Estimates, from a fitted model

For each compound: ML-estimated E_g [electron volts]; ML-estimated volume per atom [Å³]; ML-estimated Debye temperature θ_D [K]; ML-estimated modulus of elasticity [GPa]
BaGaO5P [P3121]: 5.76 14.24 390 100
K3.6Rb0.4HgSe4FO0.5: 1.92 28.8 170 26
Br9Cs3P2: 2.71 35.2 130 18
Al2HgTe4: 1.79 31.3 180 45
Na0.94K0.06Li2H4S2NO8: 6.78 10.49 400 38
BaDy2S4: 2.81 25.5 270 80
NiBr1.96Cl0.04: 2.86 24.4 170 30
Cs2I6Se: 1.30 42.6 100 15